Rough figures, taken from calculations and perturbed at random

{"formula": "ferroelectric orthorhombic hafnium(IV) oxide", "case": "F_{O}–Sr_{Hf}", "xc": "approximate HSE06", "remark": "the host may rearrange around F_O–Sr_Hf(+1)", "complex binding energy (positive = bound) for (F_{O}–Sr_{Hf})[1+] formed from F_{O}[1+] + Sr_{Hf}[0] [eV]": 0.52}
{"formula": "4H-SiC", "sg": "P63mc", "case": "As on Si's site next to O on C's site", "xc": "approximate HSE06", "complex binding energy (positive = bound) for neutral defects [eV]": 1.99}
{"formula": "baddeleyite (zirconium(IV) oxide)", "case": "La_{Zr}–Y_{Zr}", "xc": "approximate HSE06", "remark": "the host may rearrange around La_Zr–Y_Zr(+2); the host may rearrange around La_Zr(+1); the host may rearrange around Y_Zr(+1)", "complex binding energy (positive = bound) for (La_{Zr}–Y_{Zr})[2+] formed from La_{Zr}[1+] + Y_{Zr}[1+] [eV]": 0.52}
{"formula": "wurtzite GaN", "sg": "P63mc", "case": "B on Ga's site next to Cd on Ga's site", "xc": "approximate HSE06", "complex binding energy (positive = bound) for (B_{Ga}–Cd_{Ga})[1+] formed from B_{Ga}[1+] + Cd_{Ga}[0] [eV]": 0.44}
{"formula": "sapphire (aluminum(III) oxide)", "case": "C_{O}–Ca_{Al}", "xc": "approximate HSE06", "complex binding energy (positive = bound) for (C_{O}–Ca_{Al})[2-] formed from C_{O}[1-] + Ca_{Al}[1-] [eV]": -0.46}
{"formula": "alpha-quartz silicon(IV) oxide", "case": "F_{O}–Hf_{Si}", "xc": "approximate HSE06", "complex binding energy (positive = bound) for (F_{O}–Hf_{Si})[1+] formed from F_{O}[1+] + Hf_{Si}[0] [eV]": 0.77}